Rough figures, taken from calculations and perturbed at random.

In this work, the binding energy (neutral defects, positive if bound) for a pair made of a Fe atom occupying a Ti lattice site and the O vacancy (FeTi–VO) in antiferrodistortive SrTiO3 (remark: sensitive to the host's soft mode; the perfect host can distort, which the reference lacks) at the approximate HSE06 level is about 3.5 eV.
Density functional theory with approximate HSE06 puts the binding energy (neutral defects, positive if bound) for a pair made of a N atom occupying an O lattice site and a N atom occupying an O lattice site (NO–NO) in bixbyite Sc2O3 at about 1.27 eV.
With the approximate HSE06 functional, the binding energy (neutral defects, positive if bound) for a pair made of a Ga atom occupying a Si lattice site and a Ga atom occupying a Si lattice site (GaSi–GaSi) in 4H-SiC works out to 0.7 eV.
Entry for Al on Zn's site next to In on Zn's site in zinc-blende ZnSe (F-43m): approximate HSE06 binding energy (neutral defects, positive if bound) = about 0.10 eV.
The value we adopt for the approximate HSE06 binding energy (neutral defects, positive if bound) of As on Ge's site next to F on O's site in rutile GeO2 (P42/mnm) is 1.2 eV.
For a pair made of a Ge atom occupying an Al lattice site and the Al vacancy (GeAl–VAl) in wurtzite AlN (P6_3mc, no. 186) (remark: v_Al can rearrange into a lower defect), the binding energy (neutral defects, positive if bound) at the approximate HSE06 level of theory is about 3.86 eV.
Evaluating the binding energy (neutral defects, positive if bound) for a pair made of Ge at a substitutional site and S at a substitutional site (GeSi–SSi) in diamond cubic Si (Fd-3m, no. 227) with approximate HSE06 gives about -0.17 eV.
In approximate HSE06, the binding energy (neutral defects, positive if bound) associated with a pair made of a Ge atom occupying an In lattice site and a Ge atom occupying an In lattice site (GeIn–GeIn) in c-In2O3 is about -0.8 eV.
Based on approximate HSE06, the binding energy (neutral defects, positive if bound) for a pair made of In at a substitutional site and Sb at a substitutional site (InGe–SbGe) in diamond-cubic Ge is estimated at about 1.21 eV.
Next is a pair made of an Al atom occupying a Si lattice site and the H interstitial (Al_Si–H_i) in hafnon (HfSiO4), where approximate HSE06 puts the binding energy (neutral defects, positive if bound) at about 6.55 eV.
